A fitted model's guesses for possibly hypothetical materials:

With ML-r2SCAN shifted to the HSE06 gap, we obtain for magnesium scandium vanadium sulfide (Mg2Sc3VS8) (R-3m) an optical absorption coefficient for vertical transitions at a wavelength of 589 nm of 0.1 per μm. With ML-r²SCAN, we obtain for W2Ag3Ir3 intermetallic (Pm) a bulk modulus B of 214 GPa. With ML-r2SCAN+rVV10, we obtain for Tl2Sb2SeS3 (P-1) a C66 of 12.2 GPa. With ML-r²SCAN, we obtain for Li5Ti5Cu4Ru4Rh2 (P4/mmm) a ρλ product along the least favorable axis of 31.9 ×10⁻¹⁶ Ω m².